| crystal | symmetry | system | method | constant-volume heat capacity [MJ/(m³ K)] |
|---|---|---|---|---|
| monoclinic CaIn7Se7F9 | C2/m | temp. 300 K | ML-r²SCAN+rVV10 | 1.89 |